Estimated by a model fitted to DFT

formula; symmetry; system; functional; remark; result
α-Al2O3; -; first-neighbour pair formed by the F-on-O substitution and the Fe-on-Al substitution; estimated HSE06; -; binding energy for all-neutral constituents 4.64 eV
zinc-blende GaSb; -; Li substituting Ga and migrating via a Ga vacancy in the -1 charge state; ML-predicted r2SCAN; -; migration enthalpy 1.5 eV
sinoite (Si2N2O); -; nearest-neighbour pair of Be substituting for Si and a single Si vacancy; ML-HSE06; -; binding energy (positive if they attract) (Be_Si(-2) + v_Si(-2) → Be_Si–v_Si(-4)) -1.35 eV
monoclinic ZrO2; P21/c; In_Zr-Co_i complex; ML-HSE06; -; binding energy (positive if they attract) (Fermi level at the conduction band's bottom) 0.27 eV
WS2; -; mobile interstitial Hf, q = +2, bulk 2H; ML-estimated HSE06; -; energy barrier for diffusion (excluding formation) 1.63 eV
diamond cubic Si; Fd-3m; C on Si's site next to interstitial vanadium (V, which isn't a vacancy); ML-estimated HSE06; -; pairing energy for (C_Si-vanadiumᵢ)× from C_Si× + vanadiumᵢ× (isolated defects minus complex) 0.26 eV
SiO2; -; F_O with a neighbouring V_O, q = +3, α-quartz; surrogate r2SCAN; -; hopping barrier for long-range diffusion 3.4 eV
CdTe; F-43m; S migration by the vacancy mechanism, zinc-blende, on Te's site, paired with a vacancy of Te, charge 0; estimated r2SCAN; -; kinetic barrier to long-range diffusion 1.58 eV
ZnS; -; Sr_Zn-V_Zn pair in the -2 charge state, zinc-blende; ML-HSE06; -; migration enthalpy 1.71 eV
wurtzite GaN; -; Ca on the Ga site next to Sr substituting for Ga; ML-predicted HSE06; -; binding energy associated with Ca_Ga(0) + Sr_Ga(+1) → Ca_Ga–Sr_Ga(+1) 0.55 eV
rhombohedral LaAlO3; -; S on O's site next to Si on O's site; ML-estimated HSE06; shallow levels aren't counted; transition level above valence band (+2/0) 2.73 eV
4H-SiC; -; phosphorus substituting for silicon paired with the silicon vacancy; surrogate HSE06; -; binding energy (positive if they attract) (P_Si(+1) + v_Si(-2) → P_Si–v_Si(-1)) 1.23 eV